Surrogate-model predictions

[estimated hybrid DFT (HSE06)] zinc-blende GaAs [F-43m, No. 216], oxygen–fluorine defect pair (O_As–F_As): binding energy (positive if they attract) (Fermi level at the conduction band's bottom) = 0.8 eV
[surrogate hybrid DFT (HSE06)] wurtzite GaN, fluorine–carbon defect pair (F_i–C_Ga): binding energy (positive if they attract) (between neutral defects) = 4.01 eV
[estimated hybrid DFT (HSE06)] m-HfO2, tungsten–bromine defect pair (W_Hf–Br_O) (remark: shallow levels aren't counted): transition level above valence band (0/-2) = 5.02 eV
[estimated hybrid DFT (HSE06)] wurtzite ZnO [P63mc], Hf on Zn's site next to Nb on Zn's site: binding energy (positive if they attract) (between neutral defects) = -0.37 eV
[ML-estimated hybrid DFT (HSE06)] diamond-cubic Ge [Fd-3m, No. 227], tungsten–indium defect pair (W_Ge–In_Ge): binding energy (positive if they attract) (In_Ge(-1) + W_Ge(+1) → In_Ge–W_Ge(0)) = 0.65 eV
[ML-hybrid DFT (HSE06)] α-quartz SiO2, oxygen–lithium defect pair (O_i–Li_i) (remark: shallow levels aren't counted): transition level above valence band (+1/0) = 2.7 eV
[ML-DFT (r2SCAN)] diamond-cubic C, Pd_i migration, doubly positive: migration barrier = 2.14 eV
[ML-predicted hybrid DFT (HSE06)] cubic Sc2O3, fluorine–cadmium defect pair (F_i–Cd_Sc) (remark: shallow levels aren't counted): transition level above valence band (0/-2) = 1.64 eV